Machine-learning estimates, not calculations

At the ML-r2SCAN+rVV10 level, a TiSi2(111) [Fddd]/CaTe(100) [Fm-3m] junction (remark: this method failed a lab check: work of separation) shows a W_sep of 0.49 J m-2.
According to ML-r2SCAN+rVV10, a ThP(100) [Fm-3m]/B13C2(01-15) [R-3m] junction has a W_sep of 2.61 J m-2.
According to ML-r2SCAN+rVV10, an Al(111) [Fm-3m]/TaN(10-10) [P-62m] junction has a W_sep of 3.33 J m-2.
According to ML-r2SCAN+rVV10, the K-terminated KMgF3(001)/Sr(111) interface (remark: this method failed a lab check: a work of adhesion's change between two substrates) has a W_sep of 0.27 J m-2.
According to ML-r2SCAN+rVV10, a NbN(10-10) [P-6m2]/Pt3Ge(211) [I4/mcm] junction has a W_sep of 2.13 J m-2.
According to ML-r2SCAN+rVV10, a K2MgH4(001) [I4/mmm]/TlBiS2(01-12) [R-3m] junction has a W_sep of 0.26 J m-2.
According to ML-r2SCAN+rVV10, a Re(0001) [P63/mmc]/YSi2(101) [I41/amd] junction has a W_sep of 3.65 J m-2.
At the ML-r2SCAN+rVV10 level, a ZrSiSe(001) [P4/nmm]/SrCO3(101) [Pnma] junction (remark: this method failed a lab check: work of separation) shows a W_sep of 0.28 J m-2.
At the ML-r2SCAN+rVV10 level, a CuS2(100) [Pa-3]/SrS2(112) [I4/mcm] junction (remark: this method failed a lab check: work of separation) shows a W_sep of 0.59 J m-2.
According to ML-r2SCAN+rVV10, a PtAl(100) [P213]/BaCl2(100) [Pnma] junction (remark: this method failed a lab check: work of separation) has a W_sep of 0.63 J m-2.
According to ML-r2SCAN+rVV10, a ZrAl3(001) [I4/mmm]/CdCl2(0001) [R-3m] junction (remark: this method failed a lab check: work of separation) has a W_sep of 0.27 J m-2.
At the ML-r2SCAN+rVV10 level, a VB(010) [Cmcm]/LaCuOSe(100) [P4/nmm] junction (remark: this method failed a lab check: work of separation) shows a W_sep of 2.11 J m-2.
According to ML-r2SCAN+rVV10, P63/mmc Sm(0001) on Pnnm InS(101) (remark: this method failed a lab check: work of separation) has a W_sep of 2.29 J m-2.
At the ML-r2SCAN+rVV10 level, a CuS2(110) [Pa-3]/ZnGa2O4(110) [Fd-3m] junction (remark: this method failed a lab check: work of separation) shows a W_sep of 1.15 J m-2.
According to ML-r2SCAN+rVV10, F-43m Li2AgSb(100) on Pnma BaCl2(100) has a W_sep of 0.69 J m-2.
At the ML-r2SCAN+rVV10 level, Pm-3n V3Si(111) on P-3m1 Sb2Te(0001) shows a W_sep of 2.71 J m-2.
According to ML-r2SCAN+rVV10, a PdCu3(100) [Pm-3m]/Co2Si(100) [Pnma] junction has a W_sep of 3.71 J m-2.
According to ML-r2SCAN+rVV10, a Fe(100) [Im-3m]/Co2MnSi(110) [Fm-3m] junction has a W_sep of 4.38 J m-2.
According to ML-r2SCAN+rVV10, a Cu2ZnGeSe4(101) [I-42m]/CuI(11-20) [P63mc] junction has a W_sep of 0.41 J m-2.
At the ML-r2SCAN+rVV10 level, a NiPS3(001) [C2/m]/Ba3V2O8(0001) [R-3m] junction shows a W_sep of 0.39 J m-2.
According to ML-r2SCAN+rVV10, a Co2MnGa(110) [Fm-3m]/SrHg(110) [Pm-3m] junction has a W_sep of 2.22 J m-2.
According to ML-r2SCAN+rVV10, a FePd(101) [P4/mmm]/La4Ti3O12(0001) [R-3] junction (remark: this method failed a lab check: work of separation) has a W_sep of 1.02 J m-2.
At the ML-r2SCAN+rVV10 level, Pm-3m ThTe(110) on P63/mmc Os(0001) shows a W_sep of 3.1 J m-2.
According to ML-r2SCAN+rVV10, a CuGaO2(01-12) [R-3m]/B6As(10-11) [R-3m] junction has a W_sep of 1.35 J m-2.